Estimates from a network trained on simulations for materials that may not exist (not simulated directly)

When Ni4Sc4Te (#129) is calculated with ML-r²SCAN+rVV10, the interband ε2 (5 eV) is 7.95.

When Ag2Ga2Mg4Sn2Sr (#25) is calculated with ML-DFT-r2SCAN, the interband ε2 (5 eV) is 3.60.

When La2Pd2RhTc2Tm (#6) is calculated with ML-DFT-r2SCAN, the interband ε2 (5 eV) is 8.7.

When CaCo4H8Ru (R3) is calculated with ML-DFT-r2SCAN, the interband ε2 (5 eV) is 5.15.

When NiPt2Si6 (#71) is calculated with ML-DFT-r2SCAN, the interband ε2 (5 eV) is 10.1.

We ran ML-DFT-r2SCAN on InPd5 (#12) and found that its interband ε2 (5 eV) is 5.30.

We ran ML-DFT-r2SCAN on Ca3Fe16Ni4Sc (#139) and found that its interband ε2 (5 eV) is 5.43.

We ran ML-DFT-r2SCAN on C12CaGd7Sc7Ti (#216) and found that its interband ε2 (5 eV) is 6.84.

When Na5Pd (#123) is calculated with ML-DFT-r2SCAN, the interband ε2 (5 eV) is 0.807.

We ran ML-r²SCAN+U+rVV10 on Br9Cs3LiMn2 (#164) and found that its interband ε2 (5 eV) is 1.38.

We ran ML-DFT-r2SCAN on GaCo4Se8 (F-43m) and found that its interband ε2 (5 eV) is 6.05.

When AlFe2Mo2RuPt2 (C2/m) is calculated with ML-DFT-r2SCAN, the interband ε2 (5 eV) is 9.3.

When BaPd5Sb3 (#63) is calculated with ML-DFT-r2SCAN, the interband ε2 (5 eV) is 5.94.

We ran ML-DFT-r2SCAN on Ni3PtY2 (#12) and found that its interband ε2 (5 eV) is 6.65.

When Ge2IrMgY (#12) is calculated with ML-DFT-r2SCAN, the interband ε2 (5 eV) is 9.6.

We ran ML-DFT-r2SCAN on Pd2RhSb4 (#12) and found that its interband ε2 (5 eV) is 7.37.

When AsGe8Y2 (#123) is calculated with ML-DFT-r2SCAN, the interband ε2 (5 eV) is 7.11.

We ran ML-DFT-r2SCAN on Ag4Mg2Sr (#139) and found that its interband ε2 (5 eV) is 3.08.

We ran ML-r²SCAN+rVV10 on GaSeTa (#166) and found that its interband ε2 (5 eV) is 11.9.

When Ni2PbV (#59) is calculated with ML-DFT-r2SCAN, the interband ε2 (5 eV) is 7.46.

We ran ML-DFT-r2SCAN on CuSrY7Zn5 (#115) and found that its interband ε2 (5 eV) is 5.27.

We ran ML-DFT-r2SCAN on F12ReTi4 (#204) and found that its interband ε2 (5 eV) is 0.843.

We ran ML-DFT-r2SCAN on Cr15Pd3Pt2 (#51) and found that its interband ε2 (5 eV) is 8.8.

We ran ML-DFT-r2SCAN on As2Au2Hg (#12) and found that its interband ε2 (5 eV) is 7.08.

We ran ML-DFT-r2SCAN on B2RhTi (#38) and found that its interband ε2 (5 eV) is 9.9.

We ran ML-DFT-r2SCAN on Ga2PdY8 (#71) and found that its interband ε2 (5 eV) is 6.08.

When CuSSc (#129) is calculated with ML-DFT-r2SCAN, the interband ε2 (5 eV) is 6.37.

When Ba3Mg3Si3Ta4Zr8 (#123) is calculated with ML-DFT-r2SCAN, the interband ε2 (5 eV) is 6.93.

We ran ML-DFT-r2SCAN on Ag3CaIrLa6 (#74) and found that its interband ε2 (5 eV) is 5.21.

We ran ML-DFT-r2SCAN on BaAl2Si2 (P-3m1) and found that its interband ε2 (5 eV) is 8.8.

When BiCu9Ge2 (#123) is calculated with ML-DFT-r2SCAN, the interband ε2 (5 eV) is 7.63.

We ran ML-DFT-r2SCAN on AuCaPtSr (#38) and found that its interband ε2 (5 eV) is 4.37.